Estimates for ideal, clean interfaces

palladium (111) in contact with divanadium carbide (111) was studied in estimated r2SCAN+rVV10 (remark: this method has passed no lab check, and failed one on pairs that react), where its ideal work of separation equals 4.1 J m-2.